Machine-learning estimates, not calculations

Formula  Method  Remark  Work of separation [J/m²]
hexagonal LaCu2(0001)/orthorhombic Au2O3(110) stack  ML-predicted r²SCAN+rVV10  this method failed a lab check: work of separation  6.46
fcc Pt(100)/L21 Co2MnAl(110) stack  ML-predicted r²SCAN+rVV10  -  5.06
CsCl-type TmTl(100)/tetragonal Cu2WS4(001) stack  ML-predicted r²SCAN+rVV10  this method failed a lab check: work of separation  2.12
tetragonal Pd4S(001)/hexagonal V2AlC(0001) stack  ML-predicted r²SCAN+rVV10  -  4.99
tetragonal MnAl(001)/tetragonal ZnGa2Se4(100) stack  ML-predicted r²SCAN+rVV10  this method failed a lab check: work of separation  1.4
fluorite-type NiSi2(110)/anti-ThCr2Si2-type Gd2BiO2(103) stack  ML-predicted r²SCAN+rVV10  -  1.28
orthorhombic V2C(010)/orthorhombic Ni3B(001) stack  ML-predicted r²SCAN+rVV10  -  5.48
Fm-3m RbF(100) on P4/nmm BaHBr(001)  ML-predicted r²SCAN+rVV10  -  0.2
Nb(110) on Ta-ended Ta2N(10−11) (ε-Fe2N structure)  ML-predicted r²SCAN+rVV10  this method has passed no lab check, and failed one on pairs that react  4.48
CsCl-type SmRh(110)/α-AlAsO4(10-12) stack  ML-predicted r²SCAN+rVV10  this method failed a lab check: work of separation  2.89
Pmc21 InGaN2(100) [wurtzite (11-20)] on Fm-3m ThO2(110)  ML-predicted r²SCAN+rVV10  -  1.08
tetragonal Ca4As2O(001)/rhombohedral AgScO2(01-12) stack  ML-predicted r²SCAN+rVV10  -  1.07
orthorhombic Ba3P4(100)/cubic LuNiSb(110) stack  ML-predicted r²SCAN+rVV10  -  1.59
R-3m CdCl2(0001) on Fm-3m Mg2Si(111)  ML-predicted r²SCAN+rVV10  -  0.28
cubic MgRh2O4(100)/tetragonal LaOBr(001) stack  ML-predicted r²SCAN+rVV10  -  1.13
trigonal Ta2C(10-10)/monoclinic ZnWO4(010) stack  ML-predicted r²SCAN+rVV10  this method failed a lab check: work of separation  2.67